ML estimates for known or invented materials:

Ba₃SiO₅ in P4̄3m was studied in ML-DFT (r2SCAN), where its εs equals 17.
Within ML-DFT (r2SCAN), a TiNiPd₂(0001) slab in P3̄ is found to have a WF of 4.6 eV.
P-3m1 CaI2(0001) on R-3c LaAlO3(0001) was studied in ML-r²SCAN+rVV10 with HSE06 band edges, where its VBO (CaI₂ − LaAlO₃) equals 0.2 eV.
a Pt₂Si/Ge(110) Schottky junction was studied in ML-DFT (r2SCAN), where its interface energy equals 0.6 J/m^2.
a TiO₂(001) slab in P2₁/c was studied in ML-DFT (r2SCAN), where its surface energy equals 1.2 J/m^2.
the interface between Ir(111) and YSi(111) was studied in ML-r²SCAN+rVV10 (remark: this method failed a lab check), where its work of interfacial separation per unit area equals 3.9 J/m^2.
Within an ML model of a dielectric-dependent hybrid + spin-orbit coupling, the NaNbO₃/Ba₀.₅Ca₀.₅TiO₃ interface on AgTaS₃(001) (remark: this method failed a lab check) is found to have a CBO (Ba₀.₅Ca₀.₅TiO₃ − NaNbO₃) of 0.3 eV.
Within ML-r²SCAN+rVV10, a Sc₄SbPSe₂(001) slab in P2/m is found to have a WF of 4.4 eV.
Within ML-hybrid DFT (HSE06), Mg substituting for Cu (Mg_Cu) in Cu₂SiSeS₂ in Imm2 (remark: further charges may be stable) is found to have a transition level ε(1+/0) measured from the VBM of 1.2 eV.
Within ML-DFT (r2SCAN), La5Si3 on AlN(0001) is found to have an interface energy of 1.5 J/m^2.
The (10-13) surface of Ba3BiTe2O9 in P-3m1 was studied in ML-DFT (r2SCAN), where its WF equals 3.4 eV.
Within ML-r²SCAN with HSE06 band edges, F on Ti's site in K3Sc2TiTe6 in C2/m (in the growth that favours it most) (remark: further charges may be stable) is found to have a defect formation energy E^f for a mid-gap Fermi level of 1.2 eV.
Within ML-HSE06 on a learned potential's paths, Cd migration by the vacancy mechanism in Zn3CdSi4P8 in R32 (charge: 2, path: the easiest) is found to have a migration energy barrier of 1.1 eV.
Li substituting for Zn (Li_Zn) in Zn₃SeS₂ in Cc (at the defect's most favorable μ limit) was studied in ML-r²SCAN with HSE06 band edges (remark: further charges may be stable), where its defect formation energy E^f for a mid-gap Fermi level equals -0.1 eV.
amorphous B₃₁Cr₂₉H₄₀ was studied in ML-DFT (r2SCAN) (remark: a learned potential made the glass), where its formation energy relative to the pure elements equals 0.0 eV/atom.
Ca in Ti at 600 K was studied in ML-DFT (r2SCAN), where its grain boundary segregation free energy equals -0.3 eV.
Within ML-r²SCAN+rVV10, CaPdSnSb in Cmcm is found to have a plasma energy of 4.3 eV.
monolayer ZrNCl on Pt(111) was studied in ML-r²SCAN+rVV10, where its unrelaxed work of separation W_sep equals 0.4 J/m^2.
Within ML-r²SCAN+rVV10, OCl in C2 is found to have an elastic shear modulus of 4.4 GPa.
Within ML-HSE06 + spin-orbit coupling, the AlGaAs (Al content 81.25%)/SiGe (Ge content 37.5%) interface on Ge(110) (remark: this method failed a lab check) is found to have a CBO (Si₀.₆₂₅Ge₀.₃₇₅ − Al₀.₈₁₂₅Ga₀.₁₈₇₅As) of -0.3 eV.
Sr₄BeSi₂N₆ in Fddd was studied in ML-hybrid DFT (HSE06), where its predicted electronic band gap equals 3.1 eV.
ScNi₆As₄ in P6̄m2 was studied in ML-DFT (r2SCAN), where its ΔEf equals -0.5 eV/atom.
Within ML-r²SCAN+rVV10 with HSE06 band edges, Fm-3m Ag(100) on F-43m GaP(110) (remark: this method failed a lab check) is found to have a ΦBn of 1.4 eV.
amorphous Si₀.₅₂La₀.₃₆Ta₀.₁₂O₁.₈₈ was studied in ML-DFT (r2SCAN) (remark: a learned potential made the glass), where its energy of formation (E_form) equals -3.2 eV/atom.
Within ML-DFT (r2SCAN), GeTe₂AsPd₂Pt₂ in C2/m is found to have a plasma energy of 4.1 eV.
Ti₄C₂BiSb in P6̄m2 was studied in ML-DFT (r2SCAN), where its predicted electronic band gap equals 0.0 eV.
Within ML-r²SCAN+rVV10 with HSE06 band edges, a S antisite on the Pt site (S_Pt) in Pt₂AuS₄ in P2/m (remark: further charges may be stable) is found to have a transition level ε(0/1−) measured from the VBM of 0.9 eV.
Within an ML model of the study of adsorption in HSE06+D4 (starting from r²SCAN's structures), a ZnSrTe₃O₈(111) slab in C2 is found to have an E_ads of OH (HSE06+D4) of 1.7 eV.
an YZr₄O₃N₃I₄(121) slab in Pmm2 was studied in ML-DFT (r2SCAN), where its ionization potential equals 5.6 eV.
BaSr₈As₆ in R3̄ was studied in ML-r²SCAN+rVV10, where its me* equals 0.5 mₑ.
Within ML-DFT (r2SCAN), Ta₁₂GaSn₃ in Pmmm is found to have a plasma energy of 3.2 eV.
the Ga₂AsP(100) [zincblende (110)]/Nb(110) interface was studied in ML-r²SCAN+rVV10 (remark: this method failed a lab check), where its interface separation energy equals 3.0 J/m^2.